Estimates, from a fitted model

For each compound: ML-estimated static permittivity; ML-estimated average atomic volume [Å³]; ML-estimated formation enthalpy [eV/atom]; ML-estimated point of fusion [K]
F8 Hf1 O8 P2 Zn7: 9.5 12.34 -2.56 1320
Ba3 Mg1 O4: 20.8 18.61 -2.90 1825
As2 Mg3 O8: 6.7 12.19 -2.39 1654
Bi3Ca4GdO10: 18.9 15.89 -2.51 1539
Ge3Bi3.6Fe0.4O12: 17.2 14.79 -1.63 1300
Na2VClO3: 6.7 15.96 -2.26 1011
Sr3Sc2O5Se: 18.2 16.40 -3.36 2055
O4 Pb1 Re1: 27.9 15.19 -1.55 1064
As4 Ca1 Cd7 P2 Rb2: 17.8 25.8 -0.47 1158
Ba₂YbNbCe₀.₀₁₀₈Tl₀.₀₀₇₂O₆.₀₄: 34.7 14.73 -3.45 2529
La2Zr2GeO9: 20.7 13.53 -3.47 2012
Co1 F8 Y2: 8.2 13.04 -3.79 1313
CuGa₀.₆₅Al₀.₃₅O₂: 9.2 10.88 -1.86 1741
Si2GeO6: 5.1 12.79 -2.77 1396
Cs3 O12 Sm3 Te2: 13.4 16.56 -2.52 1737
NdCo3O6: 14.3 10.64 -1.94 1811
Tb0.8Cd0.2MnO3: 18.0 11.59 -2.81 1934
Bi2 La1 Se9 Ta1 Ti1 (Pbam): 62 25.5 -0.98 1253
germanium carbide: 10.1 11.92 0.12 2030
O4 Tl3 V1: 18.8 19.33 -1.55 931
Li3 Na1 Nb3 O12 Ta1: 44.6 11.00 -2.79 1459
Dy1 Hf1 O6 Ta1: 23.1 12.38 -3.61 2439
O11 Sc6 Sr2: 18.5 12.30 -3.77 2454
TaTiFeO6: 37.9 11.15 -2.77 1829
Ca₀.₀₃Pb₂.₉₇SeO₅: 22.1 18.08 -1.15 1059
Nb2 O9 S1 Ti1: 34.1 13.81 -2.51 1318
Hf1 O4 Sn1: 15.7 11.83 -2.93 2413
Ca1 O4 Pt3: 14.3 12.03 -1.25 1830
I5 Sb1: 8.7 44.0 -0.17 424
Eu2 S12 Te3: 14.7 25.1 -0.61 799
Ba3ZnS4: 12.5 27.8 -2.06 1747
Ba1 Hf1 O8 P2: 11.2 14.45 -3.21 1853